Estimates, from a fitted model

For each compound: ML-estimated formation enthalpy [eV/atom]; ML-estimated Debye characteristic temperature [K]; ML-estimated total thermal conductivity [W/m·K]; ML-estimated melting point [K]
Li2SiF6 (Fm-3m): -3.4, 473, 4.01, 758
Al16Pt6Pd7: -0.9, 349, 51, 1615
ScNaRb2Cl6: -2.4, 231, 1.11, 986
Gd2LiNa6Br13: -2.0, 169, 0.67, 804
NiGe3: -0.15, 358, 28.7, 834
Eu0.68Cu0.32O: -2.7, 330, 3.19, 1912
Ti2Dy: -0.02, 247, 9.4, 1576
Si0.01Sn1.02Te (Fm-3m, cubic): -0.29, 201, 3.69, 1055
AuGe: -0.01, 182, 37.7, 680
TlAs (Pm-3m, cubic): 0.00, 158, 11.4, 663
Sr3Rb6CCl2O7: -2.3, 220, 0.96, 1229
W2Ag5GaO10: -1.3, 207, 0.65, 1042
Zn3Al6Sr6Rb2S19: -1.7, 279, 0.95, 1409
LuNaRb2Cl6 (Fm-3m, cubic): -2.4, 197, 1.00, 1074
MoHg2O5: -1.3, 197, 1.45, 918
Cr9K7NO33: -1.7, 256, 1.76, 700